Estimates for ideal, clean interfaces

Formula & Theory & Remark & Result \\
\hline
I4/mmm NbPd3 (101) covered by Fd-3m LiGa (111) & estimated r2SCAN+rVV10 & - & interface separation energy 2.71 J/m^2 \\
I4/mmm Y2BiO2 (103) covered by P4/mmm PdHg (101) & estimated r2SCAN+rVV10 & - & interface separation energy 1.22 J/m^2 \\
Fd-3m NdMg2 (100) covered by Fm-3m Al (100) & estimated r2SCAN+rVV10 & - & interface separation energy 2.07 J/m^2 \\
Pm-3m BaMoO3(100) on P-3m1 Pr2O2S(01-11) & estimated r2SCAN+rVV10 & this method failed a lab check: work of separation & interface separation energy 1.64 J/m^2 \\
Im-3m Na (110) covered by P4/mbm Ta3B2 (110) & estimated r2SCAN+rVV10 & - & interface separation energy 1.56 J/m^2 \\
Cu3Au(111) on Nb2C(01−12) (anti-CdI2 structure) & estimated r2SCAN+rVV10 & this method has passed no lab check, and failed one on pairs that react & work of interfacial separation per unit area 3.14 J/m^2 \\
Cmcm VB (010) covered by P6/mmm YB2 (10-11) & estimated r2SCAN+rVV10 & - & interface separation energy 3.94 J/m^2 \\
Pm-3m NbRh3 (100) covered by Fm-3m Pd (110) & estimated r2SCAN+rVV10 & - & interface separation energy 4.54 J/m^2 \\
C2/m AlNbO4 (001) covered by Cmcm CaSO4 (001) & estimated r2SCAN+rVV10 & - & interface separation energy 0.46 J/m^2 \\
Pm-3m YZn (110) covered by P4/mmm TiAl (001) & estimated r2SCAN+rVV10 & - & interface separation energy 3.04 J/m^2 \\
P6_3/mmc PtSb (10-11) covered by Fd-3m Ti2C (100) & estimated r2SCAN+rVV10 & - & interface separation energy 3.11 J/m^2 \\
P6_3/mmc CaIn2P2 (0001) covered by Fm-3m ScSb (100) & estimated r2SCAN+rVV10 & this method failed a lab check: work of separation & interface separation energy 1.24 J/m^2 \\